Machine-learning estimates for known or invented materials.

| Crystal | Space group | Functional | Mean ε2 over 800–2500 nm (interband only, no Drude term) |
|---|---|---|---|
| InNi₁₆Ca₂ | #160 | ML-r2SCAN meta-GGA | 47 |
| Nb₃ReS₆ | #182 | ML-r2SCAN meta-GGA | 8 |